Properties predicted by machine learning for known or invented materials.

Compound; Symmetry; System; Method; Remark; Result
a-BInMgOxNy (B:In:Mg = 64:26:10, O:N = 57:43); -; -; ML-r²SCAN+rVV10; a learned potential made the glass; Young's modulus (Y) 90 GPa
MoTi3; P42/mnm; -; ML-GGA-PBEsol; -; bulk modulus B0 143 GPa
amorphous Zn82Ba18 oxide; -; -; ML-r²SCAN; a learned potential made the glass; static relative permittivity εr 13
ZrBaS₃; Pnma, no. 62; Hᵢ, in the growth limit that most favours this defect; ML-r²SCAN+rVV10 with HSE06 band edges; further charges may be stable; formation energy for EF in the middle of the band gap 0.6 eV
tetragonal zirconia-type hafnium oxide (001)/CuAu(101) interface; -; -; ML-r²SCAN+rVV10 with HSE06 band edges; -; Ec − EF at the interface 1.9 eV
Tl2MgGeSe4; C2/c; -; ML-r²SCAN+rVV10; -; formation energy from the elements -0.7 eV per atom
amorphous As73Ta27 oxynitride with 32% N; -; -; ML-r²SCAN; a learned potential made the glass; estimated band gap Eg including band-tail states 2.3 eV
(102̄) K₃LaP₂O₈ surface; P2₁/m, no. 11; from the bulk band edges; ML-r²SCAN+rVV10; -; ionisation energy 5.1 eV
(0001) NiLaAs surface; P6₃/mmc, no. 194; -; ML-r²SCAN; -; work function 2.0 eV
Zn₄VTi; P4/mmm, no. 123; -; ML-r²SCAN; -; shear modulus G 56 GPa
CdTeW₆O₁₈; P1, no. 1; -; ML-r²SCAN+U and HSE06; -; electronic dielectric constant 5.5
(0001) Nb₂Cd₄O₉ surface; P3c1, no. 158; -; ML-r²SCAN; -; ionisation energy 5.9 eV
VSb₂Se₇; P1̄, no. 2; -; ML-HSE; -; estimated electronic band gap 0.9 eV
Fm3̄m magnesium germanide (111)/P1̄ Nb₂Se₉(001) heterostructure; -; -; ML-r²SCAN+rVV10 with HSE06 band edges; -; valence band discontinuity ΔEv (positive if higher in Mg₂Ge) 0.7 eV
Hf2MoAl3; F-43c; -; ML-r²SCAN; -; formation energy from the elements -0.4 eV per atom
Zr₂Y₆NaN₉; P6̄m2, no. 187; -; ML-r²SCAN; -; estimated electronic band gap 0.8 eV